At the ML-r²SCAN+rVV10 level, a-Hf24.5Si8Al1O66.5 (remark: a learned potential made the glass) shows a density of 7.5 g/cm³.
According to ML-r²SCAN+rVV10, a-B16Al14.4Y9.6O60 (remark: a learned potential made the glass) has a density of 3.4 g/cm³.
At the ML-r²SCAN+rVV10 level, a-InAsTe (atomic ratio In:As:Te = 50:3:47) (remark: a learned potential made the glass) shows a density of 6.0 g/cm³.
According to ML-r²SCAN+rVV10, a-Ge28.3Ti5O66.7 (remark: a learned potential made the glass) has a density of 3.6 g/cm³.
At the ML-r²SCAN+rVV10 level, amorphous As56W35Si9 oxide (remark: a learned potential made the glass) shows a density of 4.6 g/cm³.
According to ML-r²SCAN+rVV10, a-Al16.7Si15.6Sr5.7O62 (remark: a learned potential made the glass) has a density of 2.9 g/cm³.
According to ML-DFT-r2SCAN, WZrNb metallic glass (atomic ratio W:Zr:Nb = 45:44:11) (remark: a learned potential made the glass) has a density of 11.4 g/cm³.
According to ML-r²SCAN+rVV10, a-W23.3Al1.6Zr1O74.2 (remark: a learned potential made the glass) has a density of 5.2 g/cm³.
At the ML-r²SCAN+rVV10 level, a-Ge31Si2.3O66.7 (remark: a learned potential made the glass) shows a density of 3.5 g/cm³.
According to ML-r²SCAN+rVV10, a-Si24.4B7.9Ba3.6O64.2 (remark: a learned potential made the glass) has a density of 2.6 g/cm³.
At the ML-r²SCAN+rVV10 level, a-Nb17.9Zr7.9Ge4.6O69.7 (remark: a learned potential made the glass) shows a density of 4.6 g/cm³.
At the ML-r²SCAN+rVV10 level, a-WGeS (atomic ratio W:Ge:S = 13:23:64) (remark: a learned potential made the glass) shows a density of 3.5 g/cm³.
At the ML-r²SCAN+rVV10 level, amorphous Si61Mo22Al17 oxynitride with 60% N (remark: a learned potential made the glass) shows a density of 3.6 g/cm³.
At the ML-r²SCAN+rVV10 level, a-Ta27.83Sn0.86O71.31 (remark: a learned potential made the glass) shows a density of 7.5 g/cm³.
At the ML-r²SCAN+rVV10 level, amorphous Si71B19P7Al3 oxide (remark: a learned potential made the glass) shows a density of 2.2 g/cm³.
At the ML-r²SCAN+rVV10 level, amorphous Sn60Bi26Hf14 oxide (remark: a learned potential made the glass) shows a density of 7.5 g/cm³.